Estimated by a model fitted to DFT

α-Al2O3, first-neighbour pair formed by Ba on the Al sublattice and the Y_Al substitutional defect by surrogate HSE06 -> binding energy (positive if they attract) (Ba_Al(+1) + Y_Al(0) → Ba_Al–Y_Al(+1)) 0.46 eV
C [Fd-3m], nearest-neighbor pair of an extra, interstitial Ni atom and Bi in place of one C atom by surrogate HSE06 (remark: shallow levels aren't counted) -> +1/0 ionization level above the VBM 2.61 eV